Rough figures, taken from calculations and perturbed at random

Crystal, Symmetry, System, Method, Remark, Result
polar orthorhombic HfO2, -, Ru interstitial in charge state +2, approximate r2SCAN, -, long-range migration barrier (along [0 0 1]) 3.38 eV
w-AlN, -, Ge_Al substitution paired with a vacancy on the Al site, approximate HSE06, v_Al can rearrange into a lower defect, binding energy for Ge_Al(+1) + v_Al(+1) → Ge_Al–v_Al(+2) -0.11 eV
α-quartz SiO2, -, S_O-F_i pair, approximate HSE06, -, +1/0 charge-state transition energy above the VBM 2.44 eV
wurtzite GaN, -, nearest-neighbour pair of H at an interstitial site and the C_N substitutional defect, approximate HSE06, the host may rearrange around C_N(+3), binding energy when E_F lies at the valence band's top -0.07 eV
HfZrO4, Pc, "C on O's site next to N on O's site, an ordered alloy", approximate HSE06, C_O–N_O(+5) may not be converged; a level of C_O–N_O may be missing, ε(+5/+3) − E_V 2.28 eV
orthorhombic Si2N2O, -, O_N substitutional defect in the first coordination shell of N substituting for O, approximate HSE06, -, depth of the 0/-2 level below the CBM 1.66 eV
monoclinic ZrO2, -, Cl on O's site next to a vacancy of O, approximate HSE06, -, charge-conserving binding energy for Cl_O(+1) + v_O(0) → Cl_O–v_O(+1) 0.1 eV
alpha-quartz GeO2, P3121, Al on Ge's site next to N on O's site, approximate HSE06, -, transition level for -1/-2 relative to the VBM 4.51 eV
zinc-blende GaAs, F-43m, Ga on As's site, approximate HSE06, -, E(0/-1) − E_VBM 0.49 eV
β-Ga2O3, C2/m, "complex of S in place of one O atom and an extra, interstitial O atom", approximate HSE06, S_O–O_i(+4) can rearrange into a lower defect; S_O–O_i(+4) may not be converged; the host may rearrange around S_O–O_i(+4); S_O(+4) may not be converged; the host may rearrange around S_O(+4), complex binding energy with E_F at the host's own trapped hole's level -0.22 eV
θ-Al2O3, -, F occupying one O site immediately neighbouring substitutional Hf on the Al site, approximate HSE06, -, charge-conserving binding energy for F_O(-1) + Hf_Al(-1) → F_O–Hf_Al(-2) 1.96 eV
zircon (ZrSiO4), -, P substituting for Si next to P replacing a Si atom, approximate HSE06, some electrons of P_Si–P_Si(-4) may be the host's own; P_Si–P_Si(-4) may not be converged; some electrons of P_Si(-3) may be the host's own, Fermi-level-dependent binding energy at the host's own trapped electron's level -0.68 eV
zinc-blende ZnS, -, 1NN complex of a vacancy on the S sublattice with a vacancy on the Zn sublattice, approximate HSE06, the host may rearrange around v_S–v_Zn(+2), complex binding energy for total charge +2 1.23 eV
silicon, -, V_Si vacancy beside an Al_Si substitution, approximate HSE06, -, fixed-charge binding energy for Al_Si(-1) + v_Si(+2) → Al_Si–v_Si(+1) 1.81 eV